ML-r2SCAN predicts that Al₂CdS₃Se (P1) (temperature: 300 K) has a frequency at 50% cumulative lattice thermal conductivity of 34.5 cm⁻¹. ML-r2SCAN gives InN₃Sr₃ (Cmcm) (temperature: 300 K) a frequency at 50% cumulative lattice thermal conductivity of 48.0 cm⁻¹. ML-r2SCAN gives Cu₂F₈Pd (P2₁/c) (temperature: 300 K) a frequency at 50% cumulative lattice thermal conductivity of 49.6 cm⁻¹. ML-r2SCAN predicts that scheelite EuO₄V (temperature: 300 K) has a frequency at 50% cumulative lattice thermal conductivity of 65.7 cm⁻¹. ML-r2SCAN predicts that At₂Ge₁₄Os₇Ti (Pnnm) (temperature: 300 K) has a frequency at 50% cumulative lattice thermal conductivity of 45.0 cm⁻¹. ML-r2SCAN gives Al₂As₂KO₉Rb (Pnma) (temperature: 300 K) a frequency at 50% cumulative lattice thermal conductivity of 117 cm⁻¹. ML-r2SCAN predicts that Zn2Hg2SeS3 (P21) (at 300 K) has a frequency at 50% cumulative lattice thermal conductivity of 28.3 cm⁻¹. ML-r2SCAN gives Ba3ZrF10 (Cmcm) (at 300 K) a frequency at 50% cumulative lattice thermal conductivity of 52.2 cm⁻¹. ML-r2SCAN gives BeBi₂S₄ (C2/m) (temperature: 300 K) a frequency at 50% cumulative lattice thermal conductivity of 34.2 cm⁻¹. ML-r2SCAN gives Mg2PtRuO6 (C2/m) (at 300 K) a frequency at 50% cumulative lattice thermal conductivity of 78.3 cm⁻¹. ML-r2SCAN gives RbTiSbO4 (R-3) (at 300 K) a frequency at 50% cumulative lattice thermal conductivity of 41.8 cm⁻¹. ML-r2SCAN gives GeLi₂Na₂O₄ (P1̄) (temperature: 300 K) a frequency at 50% cumulative lattice thermal conductivity of 59.9 cm⁻¹. ML-r²SCAN+rVV10 predicts that ClOSc (Pmmn) (temperature: 300 K) has a frequency at 50% cumulative lattice thermal conductivity of 101 cm⁻¹. ML-r2SCAN gives Co3Nb6O11 (P-3m1) (at 300 K) a frequency at 50% cumulative lattice thermal conductivity of 71.0 cm⁻¹. ML-r2SCAN gives CaF₁₀LuRbTe (Pnma) (temperature: 300 K) a frequency at 50% cumulative lattice thermal conductivity of 36.7 cm⁻¹. ML-r2SCAN predicts that Ni₂O₈Ti₃ (C2/m) (temperature: 300 K) has a frequency at 50% cumulative lattice thermal conductivity of 65.7 cm⁻¹.